Surrogate-model predictions

Compound  Symmetry  Case  Method  Remark  Result
α-Al2O3  -  Fe interstitial and one Ni atom in an interstitial position on neighbouring sites  estimated HSE06  shallow levels aren't counted  transition level above valence band (+4/+3) 2.15 eV
bixbyite In2O3  -  Hf on In's site next to a vacancy of O  surrogate HSE06  shallow levels aren't counted  +3/+1 charge-state transition energy above the VBM 2.38 eV
wurtzite GaN  -  interstitial F next to interstitial N  ML-HSE06  shallow levels aren't counted  +1/0 level, VBM-referenced 1.12 eV
monoclinic HfO2  P21/c  Al_Hf-Li_Hf pair  estimated HSE06  shallow levels aren't counted  transition level for 0/-1 relative to the VBM 1.16 eV
zinc-blende InP  -  Ge_In-Fe_i pair  ML-predicted HSE06  shallow levels aren't counted  transition level above valence band (+2/+1) 0.62 eV
alpha-quartz SiO2  P3221  Ag on Si's site next to interstitial Li  estimated HSE06  shallow levels aren't counted  0/-1 charge-state transition energy above the VBM 2.15 eV
wurtzite AlN  P63mc  Ga_N-Ni_Al complex  surrogate HSE06  shallow levels aren't counted  +3/+2 thermodynamic level (from VBM) 1.33 eV
4H-SiC  -  V_Si-K_i complex  ML-predicted HSE06  shallow levels aren't counted  ε(-2/-3) referenced to the valence band edge 2.58 eV